Rough figures, taken from calculations and perturbed at random.

For La on Hf's site next to N on O's site in monoclinic HfO2 (P21/c), we find the approximate DFT (r2SCAN) minimum computed energy of the pair at 4.92 Å relative to the pair at its shortest separation (total charge -2) to be about -0.32 eV.
Question: For the Σ27(552) boundary of Mo co-doped with C (interstitial site 2) and S (small-volume substitutional site), what is the average segregation energy per defect in approximate DFT (r2SCAN)? Answer: about -2.21 eV.
Using approximate DFT (r2SCAN), we find that the pair binding energy for Y(Ti)^{0} + Y(Ti)^{+} -> (Y(Ti)-Y(Ti))^{+} (isolated defects minus complex) for yttrium substituting for titanium neighboring yttrium substituting for titanium in anatase titania (remark: the host may rearrange around Y_Ti–Y_Ti(+1); the host may rearrange around Y_Ti(+1)) is -0.34 eV.
For the CoSn2/F-terminated diamond(111) contact (remark: this method failed its lab check), approximate r2SCAN with HSE06 band edges gives the barrier height ΦBn as about 1.31 eV.
If approximate DFT (r2SCAN) is used for Sn3Y/a-HfO2 (remark: a learned potential made the glass), the resulting unrelaxed Wad is about 1.18 J/m2.
This section concerns boron sitting on aluminum or gallium sites where the Al0.25Ga0.75As layer meets the underlying GaAs(001) (1.56×10¹⁴ per cm²), whose relative energy (Ga site in bulk-like GaAs vs. main interface site) in approximate hybrid DFT (HSE06) is about -0.01 eV.
The predicted solute–vacancy binding energy Eb (Eb > 0 for attraction) for the germanium–vacancy pair moving on the nickel sublattice in cubic Ni (nickel) (Fm-3m, No. 225, fcc), using approximate DFT (r2SCAN), is about 0.2 eV.
With approximate DFT (r2SCAN), the average segregation energy per defect for the Ru(11-21) GB with S_i at site 3 is about -0.9 eV.
Based on approximate DFT (r2SCAN), the (0/2+) charge transition level above the VBM for sulfur substituting for arsenic neighboring sulfur substituting for arsenic in cubic gallium(III) arsenide (remark: the host may rearrange around S_As–S_As(0)) is estimated at 0.69 eV.
Our approximate r2SCAN (VASP, unrelaxed) estimate of the change in n-type Schottky barrier height for substitutional Al on Si site 1 (1 Ge and 3 Si neighbours) in plane 3 of the a-Ti0.50(Si,Ge)0.50/Si0.5Ge0.5 contact (wide sample 3) is about 0.09 eV.
With the approximate r2SCAN+rVV10 with HSE06 band edges functional, the hole barrier from PtTe2 into PtTeS for a PtTeS/PtTe2 heterobilayer (remark: unreliable, as it has next to no gap; this method failed a lab check: barrier for holes) works out to about 1.29 eV.
Going by approximate r2SCAN (VASP, on a learned potential's structure, cutoff ev: 450, mesh ang: 32, semicore: True), the average segregation energy per defect for a (10-11) grain boundary in Ru with C in hole 1 and O in hole 3 should be about -0.8 eV.
